Rough figures, taken from calculations and perturbed at random

## diamond cubic Si in Fd-3m, In on Si's site next to interstitial H
approximate HSE06 results
binding energy of the neutral pair: 1.78 eV

## monoclinic HfO2, Ta replacing a Hf atom beside a Sr atom occupying a Hf site
approximate HSE06 results
energy lowering upon pairing, Sr_Hf(-1) + Ta_Hf(+1) → Sr_Hf–Ta_Hf(0): 0.71 eV

## α-Al2O3, C substituting for O paired with Zr at an Al site
approximate HSE06 results
energy lowering upon pairing, C_O(0) + Zr_Al(+1) → C_O–Zr_Al(+1): 0.36 eV

## wurtzite GaN in P63mc, Fe_Ga-Sn_Ga pair
approximate HSE06 results
binding energy for all-neutral constituents: 0.69 eV

## monoclinic ZrO2, Ti on Zr's site next to Y on Zr's site
approximate HSE06 results
pair binding energy at total charge -2: -0.2 eV